Note: every value here is a machine-learned estimate of the named method's result; none was calculated or measured. Some random noise has been added.

At the ML-predicted r²SCAN level, the work of separation for the RuAl (110)-on-MnP-type NiGe (011) interface carrying 4.9 atoms of B per square nanometre (remark: not checked against measurements) is 2.6 J m⁻².
The binding energy (positive if they attract) (between neutral defects) for the Na interstitial adjacent to the Li interstitial in germanium, according to ML-predicted HSE, is 0.8 eV.
ML-predicted r²SCAN puts the segregation energy (negative when the best interface site is more stable than a site inside the semiconductor) for substitutional Se on the Si site at the interface between ZrGe (FeB type) and Si (001) (remark: an idealized interface) at about -3.58 eV.
Checked the ML-predicted HSE complex binding energy for neutral pair from neutral constituents (isolated defects minus complex) for the Cd–Zr complex (Cd_{Ga}–Zr_{i}) in gallium phosphide and got 2.6 eV.
Checked the ML-predicted HSE binding energy of the complex for neutral pair from neutral constituents (positive = bound) for As at a substitutional site next to Al in an interstitial position in germanium and got 0.31 eV.
With the ML-predicted HSE functional, the total binding energy (energy released on assembling the neutral cluster from isolated neutral defects) for a vacant site bordered by two S and one B in substitutional positions in diamond-cubic germanium works out to 4.9 eV.
The short answer is that the ML-predicted r²SCAN+rVV10 work of separation after relaxation for the Pt3Sn (111)/wolframite-type InTaO4 (010) interface with N at a coverage of 0.75 ML (remark: this method failed a lab check: a work of adhesion's change between two substrates) is 0.20 J m⁻².
In the case of C on P's site next to Co on In's site in zinc-blende InP (F-43m), the E_bind for neutral defects (isolated defects minus complex) from ML-predicted HSE is 0.1 eV.
Applied to the Pt<sub>i</sub>-F<sub>i</sub> associate in zinc-blende SiGe (#216, alloy in an ordered configuration), ML-predicted HSE gives the binding energy E<sub>b</sub> for neutral pair from neutral constituents (positive = bound) as 1.29 eV.
The ML-predicted r²SCAN value of the segregation energy per dopant atom for N on a host lattice site at the interface of Cu on Si (110) (remark: an idealized interface) is -2.2 eV.
Our ML-predicted r²SCAN estimate of the interface segregation energy (lowest-energy interface site minus semiconductor bulk site) for the Mg_Ge substitutional defect at the junction of TiGe2 and Ge (111) (remark: an idealized interface) is -1.7 eV.
What does ML-predicted HSE give for the pair binding energy for neutral defects (positive if bound) of the Li interstitial complexed with the N interstitial in rutile GeO2? 3.0 eV.
Note that the ML-predicted HSE pair binding energy for neutral defects (positive means attraction) for an indium-on-germanium substitution next to a scandium-on-germanium substitution (InGe–ScGe) in zinc-blende SiGe (alloy with ordered site occupancy) is 0.5 eV.
This section concerns Rh (111) on Sr-terminated orthorhombic perovskite-type SrHfO3 (101) with a sheet density of 9.0e14 B atoms per cm² between them (remark: this method failed a lab check: a work of adhesion's change between two substrates), whose relaxed work of separation in ML-predicted r²SCAN+rVV10 is about 2.7 J m⁻².
